Neural-network predictions for known or invented materials (not simulated directly):

crystal  symmetry  case  method  remark  result
LaTlS4  P4/nbm  -  ML-r2SCAN+rVV10  -  hole mass 0.59 m_0
ZnIrRhMg  F-43m  -  ML-hybrid DFT (HSE06)  -  predicted band gap 0.00 eV
Ca2Zn2O2SeS  P3m1  O vacancy  ML-hybrid DFT (HSE06)  further charges may be stable  trap level Et − Ev (+1/0) 1.52 eV
amorphous SiO2–HfO2 dielectric stack incorporating a layer of B–Eu–O with cation fractions of 75% B and 25% Eu  -  -  ML-DFT (r2SCAN)  a learned potential made the glass; this method failed a lab check; the HfO2 is largely crystalline  threshold voltage shift -0.270 V
In2Te2S  Imm2  (130) surface, from the bulk band edges  ML-r2SCAN+rVV10  -  valence band maximum below the vacuum level 6.23 eV
Tb/c-BN(001) stack  -  -  ML-DFT (r2SCAN)  -  interface energy E_int 1.00 J/m²
a-Tm0.8Hf0.2O0.97N0.42 on 4H-SiC  -  -  ML-r2SCAN with hybrid band edges  a learned potential made the glass; this method failed a lab check; 4f levels left out  conduction band step from 4H-SiC to Tm0.8Hf0.2O0.97N0.42 -0.13 eV
Sn6Au2Pt  Immm  -  ML-DFT (r2SCAN)  -  bare plasma frequency ωpl 5.46 eV
RhMn3TiScSe7  P3m1  -  ML-DFT (r2SCAN)  -  predicted band gap 0.00 eV
R-3m PtCoO2(0001) on Ima2 Ca2Al2O5(010)  -  -  ML-r2SCAN+rVV10  this method failed a lab check  interfacial work of separation 2.77 J/m²
Mn8TaTi3  P1  -  ML-DFT (r2SCAN)  -  shear modulus 92 GPa
NaAg(NO3)2  C2/m  -  ML-DFT (r2SCAN)  -  static relative permittivity 6.6
SnCuCa3S7  P63  interchange of one Cu atom and one Sn atom, charge: 0  ML-DFT (r2SCAN)  -  energy required to interchange two atoms on nearby lattice sites 1.39 eV
ZnSiP2  I-42d  substitutional Al on the Si site  ML-r2SCAN with HSE06 band edges  further charges may be stable  acceptor ionization energy (0/-1) 0.03 eV
ScRe2/CdTe(001) stack  -  -  ML-DFT (r2SCAN)  -  interface energy E_int 0.55 J/m²
Li2PbSiTe4  P3221  (10-10) surface  ML-DFT (r2SCAN)  -  valence band maximum below the vacuum level 5.17 eV
Pt  Fm-3m  dilute Au solute  ML-DFT (r2SCAN)  -  heat of solution with respect to the pure elemental solute 0.22 eV
InZnAgY  F-43m  -  ML-DFT (r2SCAN)  -  bulk modulus B 81 GPa
RhSr2O5  Pnma  -  ML-DFT (r2SCAN)  -  hole mass 5.6 m_0
Zr6Rb4CCl18  P-1  -  ML-r2SCAN+rVV10  -  shear modulus 11.1 GPa
Sc4VGa13Si5IrW2  P4/mmm  -  ML-DFT (r2SCAN)  -  shear modulus 78 GPa
CaMg2Sb2(10-11)/Y3Al5O12(110) stack  -  -  ML-r2SCAN+rVV10 with HSE06 band edges  -  valence band step from Y3Al5O12 to CaMg2Sb2 4.18 eV
non-crystalline (Al2O3)0.527(HfO2)0.26(MgO)0.214  -  -  ML-r2SCAN+rVV10  a learned potential made the glass  density 4.55 g/cc
CuTe(001) with a Cs2SnCl6(110) overlayer  -  -  ML-r2SCAN+rVV10  this method failed a lab check  interfacial work of separation 0.20 J/m²
Ca3GaN  Pm-3m  (110) surface  ML-DFT-PBEsol  -  work function Φ 2.50 eV
Pt9Mn2Nb  P4/mmm  -  ML-DFT (r2SCAN)  -  bare plasma frequency ωpl 3.92 eV
non-crystalline In22C48N15H15 (at.%, density 2.627 g/cm³)  -  -  ML-DFT (r2SCAN)  a learned potential made the glass  low-frequency dielectric constant 13.8
V6SbP  Pmna  -  ML-DFT (r2SCAN)  -  shear modulus 104 GPa
SrBaGe  R3m  -  ML-DFT (r2SCAN)  -  shear modulus 12.2 GPa
SeO2  P212121  vacant Se site  ML-r2SCAN with HSE06 band edges  further charges may be stable  trap level Et − Ev (+1/0) 1.06 eV
Cs3SbO  P-4m2  (112) surface  ML-r2SCAN+rVV10  -  surface energy 0.23 J/m²
NiLi2O3  C2/m  at T = 300 K  ML-r2SCAN+U  -  lattice thermal conductivity κ_pure of isotopically pure material 13.2 W m⁻¹ K⁻¹